crystal & symmetry & case & theory & remark & result \\
\hline
RbCoZrS₃(10-3) & #11 & from the bulk band edges & ML-DFT-r2SCAN & - & ionization potential 3.87 eV \\
FeIrSn & #216 & - & ML-DFT-PBEsol & - & intrinsic resistivity at 300 K 27.0 micro-ohm cm \\
ScPd/InGaAs₂(001) metal-semiconductor junction & - & - & ML-DFT-r2SCAN & - & interfacial energy -0.07 J/m^2 \\
cadmium germanium phosphide & #122 & P_Ge & ML-DFT-HSE06 & further charges may be stable & transition level ε(+1/0) measured from the VBM 1.59 eV \\
Zr₂Ni₂Ga(201) & #127 & - & ML-DFT-r2SCAN & - & surface formation energy 1.77 J/m^2 \\
ordered K₀.₅Li₀.₅BiMo₂O₈ & #15 & - & ML-DFT-r2SCAN & - & effective mass of electrons 3.4 m0 \\
Sr₂Ru₇O₁₈(010) & #2 & - & ML-RPBE & - & adsorption energy of CH₃ calculated with the RPBE functional 0.15 eV \\
Sr₄USn₂O₁₁ & #14 & for T = 300 K & ML-DFT-r2SCAN & - & isotopically pure lattice thermal conductivity 2.72 W/m·K \\
Hf₇Ta₂N₉ & #225 & neutral V_N, N-rich chemical potentials & ML-DFT-r2SCAN & - & E_form 0.32 eV \\
K₃GdNb₂O₈ & #164 & - & ML-DFT-HSE06 & - & estimated bandgap energy 5.88 eV \\
tin(II) sulfide & #62 & P_S, growth conditions giving the lowest defect formation energy & ML-r2SCAN+rVV10 with HSE06 band edges & further charges may be stable & defect formation enthalpy with the Fermi energy at midgap 0.43 eV \\
MgGeP2 & I-42d & Ge on Mg's site & ML-r2SCAN with HSE06 band edges & further charges may be stable & transition level ε(+1/0) measured from the VBM 1.32 eV \\
Fe3N on Si(001) & - & - & ML-r2SCAN with HSE06 band edges & this method failed a lab check & n-SBH 0.49 eV \\
orthorhombic SrRuO₃(010) contact to hexagonal AlN(0001)A, lattice match 3 & - & - & ML-r2SCAN+rVV10 with HSE06 band edges & this method failed a lab check & n-SBH 3.41 eV \\
wurtzite-kesterite Ag₂ZnSiS₄ & - & Ag_Zn & ML-DFT-HSE06 & further charges may be stable & transition level ε(0/-1) measured from the VBM 0.46 eV \\
tetragonal Pb₂ZrTiO₆(100) [perovskite (110)]/tetragonal InGaAs₂(100) [zincblende (110)] junction & - & - & ML-r2SCAN+rVV10 with HSE06 band edges & - & valence band step from the substrate to the film -2.34 eV \\